{"formula": "Fr2LiAlP2", "sg": "Ibam", "case": "P-site vacancy", "xc": "ML-DD-RSH-CAM", "remark": "further charges may be stable", "(-/0) acceptor level above the valence band [eV]": 2.23}